scandium monocarbide [Fm-3m] / ML-r2SCAN, quasi-harmonic to first order / average linear CTE at 300 K (r2SCAN): 7.7 ppm/°C
InAl3P4 [P-43m] / ML-r2SCAN meta-GGA / mean linear CTE at 300 K: 3.9 ppm/°C
Y3O4F [P2221], Cu(i) center, Δμ at the growth limit of lowest defect ΔHf / ML-r2SCAN with HSE06 band edges (remark: further charges may be stable) / defect formation energy E^f for a mid-gap Fermi level: 2.36 eV
AuSn on Si(001), with segregated Pt / ML-r2SCAN with HSE06 band edges (remark: this method failed a lab check) / Ec − EF at the interface: 0.64 eV
Rb16MgZn4Bi8 [R-3m], temperature: 300 / ML-r2SCAN meta-GGA / lattice contribution to the thermal conductivity at 300 K (directional average, single isotope per element, r2SCAN + BTE): 0.295 W/(m K)
K2AcInSe4 [Ama2] / ML-r2SCAN meta-GGA / electronic part of the relative permittivity at the r²SCAN level: 4.74
amorphous H-Si-C (28 at.% Si and 28 at.% C, balance H, density 1.766 g/cm³) / ML-r2SCAN+rVV10 (remark: a learned potential made the glass) / elastic modulus (E): 69 GPa
BaCu3Tc4O12 [Im-3] / ML-r2SCAN+U / incompressibility: 225 GPa
ScCoGa4 [Cmcm] / ML-r2SCAN meta-GGA / formation energy: -0.41 eV atom⁻¹
Mn4Al3Ga8SnS24 [Cc] / ML-HSEsol / predicted band-gap energy: 0.79 eV
Sr6ZrO8 [Cmcm] / ML-r2SCAN meta-GGA / lattice contribution to the thermal conductivity at 300 K (directional average, single isotope per element, r2SCAN + BTE): 4.7 W/(m K)
Ca11Si4O18S [I4/mmm] / ML-r2SCAN meta-GGA / predicted band-gap energy: 4.34 eV
AgAlSiSe4 [I-4] / ML-r2SCAN+rVV10 / lattice contribution to the thermal conductivity at 300 K (directional average, single isotope per element, r2SCAN + BTE): 2.13 W/(m K)
Ca2ZnS3 [Cc] / ML-HSE06 hybrid DFT / electronic dielectric constant: 4.05
Hg0.25Zn0.75S0.125Te0.875/GaAs0.1875Sb0.8125 interface, strained to GaAs (001) / ML-HSE06 with spin–orbit coupling (remark: this method failed a lab check) / conduction band offset ΔEc (positive if lower in Hg0.25Zn0.75S0.125Te0.875): -0.02 eV
Cs2Ba3Pd3Au15 [P21] / ML-r2SCAN+rVV10 / incompressibility: 57 GPa
cesium chromium trichloride [P-1], temperature: 300 K / ML-r2SCAN+U+rVV10 / κ_lat without phonon-isotope scattering: 0.67 W/(m K)
Sr2TaN3 [Cmc21] / ML-r2SCAN meta-GGA / static k value: 10.9
amorphous HfO2-Y2O3-ZrO2 (molar ratio 61.8:21.2:17) / ML-r2SCAN+rVV10 (remark: a learned potential made the glass) / E_form: -3.77 eV atom⁻¹
dicalcium silicide [Fm-3m], Si interstitial migration, path: the easiest / ML-r2SCAN on a learned potential's paths / diffusion barrier: 1.04 eV
I41/amd Sn(100) on I23 Bi12SiO20(110) / ML-r2SCAN+rVV10 (remark: this method failed a lab check) / interfacial work of separation: 0.56 J m⁻²
AgHgSe [C2/m] / ML-r2SCAN+rVV10 / predicted band-gap energy: 0.70 eV
amorphous Y0.54Al0.31Sr0.15O1.425 / ML-r2SCAN with HSE06's shift (remark: a learned potential made the glass; this method failed a lab check) / predicted band gap energy by the Tauc method: 5.32 eV
Ni12RuF3 [Fmmm], (100) surface / ML-r2SCAN meta-GGA / vacuum work function: 5.03 eV